# Learned estimates of DFT results for real and hypothetical materials

We ran ML-r2SCAN+U and HSE06 on PbCrF5 (C2/c) and found that its static ε_r is 13. When Ca₁₆ThV₆Cl₂O₃₂ (P6₃/m) is calculated with ML-r2SCAN+rVV10, the static ε_r is 13. We ran ML-r2SCAN on BiNbO4 (Pnc2) and found that its static ε_r is 46. We ran ML-r2SCAN on ordered Sr₀.₇₅Ca₀.₂₅Se (Cmmm) and found that its static ε_r is 11. When Sr₄ZnIn₂F₁₆ (Pnma) is calculated with ML-r2SCAN and HSE06, the static ε_r is 9. We ran ML-r2SCAN+U+rVV10 and HSE06 on C₅H₁₁MnHfO₆ (Cc) and found that its static ε_r is 5.1. We ran ML-r2SCAN on CdZrSiF2 (P3m1) and found that its static ε_r is 38. When TaSn₂BiO₈ (Amm2) is calculated with ML-r2SCANh, the static ε_r is 32. We ran ML-r2SCAN on Sr3GeSi2O9 (P-1) and found that its static ε_r is 8. When MgV₄O₁₀ (Pm) is calculated with ML-r2SCAN+U and HSE06, the static ε_r is 15. We ran ML-r2SCAN and r2SCAN+rVV10 on LiY(AlH₄)₄ (P4̄2m) and found that its static ε_r is 8. When C₁₇H₁₉MnO₂ (P1̄) is calculated with ML-r2SCAN+U and HSE06, the static ε_r is 3.7. When LuZrTaO₆ (P2₁2₁2₁) is calculated with ML-HSE06, the static ε_r is 24. We ran ML-r2SCAN on Rb2CuVO4 (C2/c) and found that its static ε_r is 8. We ran ML-HSEsol on TlAlTe₃ (Cc) and found that its static ε_r is 19. When NaAgZnCl₄ (Imma) is calculated with ML-r2SCAN and r2SCAN+rVV10, the static ε_r is 6.3. When Al₇GaCu₈Ge₈S₃₂ (Imma) is calculated with ML-r2SCAN, the static ε_r is 13. We ran ML-r2SCAN on Sr₂Sb₂O₇ (Fd3̄m) and found that its static ε_r is 13. We ran ML-r2SCANh on Be₂SiO₄ (Aem2) and found that its static ε_r is 5.6. When RbCuZrS3 (Cmcm) is calculated with ML-r2SCAN and r2SCAN+rVV10, the static ε_r is 38. When Cs₂MgP₂S₆ (P2₁/c) is calculated with ML-r2SCAN and r2SCAN+rVV10, the static ε_r is 7. When Ta₂Ni₇Mo₄O₂₇ (Cc) is calculated with ML-r2SCAN+U and HSE06, the static ε_r is 11. When BeGeSb2 (I-42d) is calculated with ML-r2SCAN and r2SCAN+rVV10, the static ε_r is 15. We ran ML-r2SCAN and r2SCAN+rVV10 on Cu₃Ag₄P₃Au₂S₁₂ (C2) and found that its static ε_r is 11. We ran ML-r2SCAN+U and PBEsol+U on CsPuO₂(CO₃) (P6₃/mmc) and found that its static ε_r is 7. We ran ML-r2SCAN+U on C₃H₃LiMnO₆ (P2₁3) and found that its static ε_r is 4.8. We ran ML-r2SCAN on ZrAuBi (F4̄3m) and found that its static ε_r is 33. We ran ML-r2SCANh on MgPdAs₄ (F222) and found that its static ε_r is 17. We ran ML-r2SCAN on Na₃CaMg₃GaF₁₄ (R3̄m) and found that its static ε_r is 8. We ran ML-HSEsol on Ca4Mg2BiAs5 (Pm) and found that its static ε_r is 20. We ran ML-PBEsol+U on K₆Rb₄Li₅V₅O₂₀ (P2₁/c) and found that its static ε_r is 9. We ran ML-r2SCAN+U, with HSE06's ε∞ on Ga₂CrTa₃O₁₂ (C2/m) and found that its static ε_r is 28.